Ba4Hf3O12Ti (Amm2, orthorhombic) was studied in ML-DFT-r2SCAN, where its estimated band gap equals 3.24 eV. Within ML-DFT-r2SCAN, MnTlCuRuO5 (R-3m) is found to have an estimated band gap of 0.00 eV. Within ML-DFT-r2SCAN, BaCu5Ga7 (Imm2, orthorhombic) is found to have an estimated band gap of 0.00 eV. B16Lu2SSe19 (Cm, monoclinic) was studied in ML-DFT-r2SCAN, where its estimated band gap equals 2.07 eV. Ba3Sr3Mg21V6O38 (C2/m) was studied in ML-DFT-r2SCAN, where its estimated band gap equals 0.29 eV. Within ML-DFT-r2SCAN, Al4La3 (Immm, orthorhombic) is found to have an estimated band gap of 0.00 eV. Pd5Sc3Zn (P63/mcm, hexagonal) was studied in ML-DFT-r2SCAN, where its estimated band gap equals 0.00 eV. Within ML-DFT-r2SCAN, NNpY (P4/mmm, tetragonal) is found to have an estimated band gap of 0.00 eV. Sr4HfZr3N8 (P1) was studied in ML-DFT-r2SCAN, where its estimated band gap equals 1.02 eV. BiLaOS2 (Pmn21, orthorhombic) was studied in ML-DFT-r2SCAN, where its estimated band gap equals 1.45 eV. F4GeZn (Cc, monoclinic) was studied in ML-DFT-r2SCAN, where its estimated band gap equals 4.42 eV. CoGe2LiO6 (P-31m, trigonal) was studied in ML-DFT-r2SCAN, where its estimated band gap equals 2.40 eV. Al3GeMgN5 (R3m, rhombohedral) was studied in ML-DFT-r2SCAN, where its estimated band gap equals 2.04 eV. AuFTh (P-1, triclinic) was studied in ML-r2SCAN+rVV10, where its estimated band gap equals 0.00 eV. Within ML-DFT-r2SCAN, K8Os3Nb5O24 (Pm-3m) is found to have an estimated band gap of 0.03 eV. Within ML-r2SCAN+rVV10, Ca4Mg3O7 (C2/m, monoclinic) is found to have an estimated band gap of 4.62 eV.